Rough figures, taken from calculations and perturbed at random

formula	space group	case	functional	-1/-3 level, VBM-referenced [eV]
monoclinic HfO2	P21/c	complex of carbon at an oxygen site and a hydrogen interstitial	approximate HSE06	5.29